ML estimates for materials that may not exist (not calculations).

Crystal; Symmetry; System; Functional; Result
triclinic K5MgP2PdWO12; P-1; -; ML-HSE06 hybrid DFT; ε_inf 2.82
tetragonal PbEuTe2; P4/mmm; (110) surface plane; ML-r2SCAN meta-GGA; surface energy σ 0.32 J/m²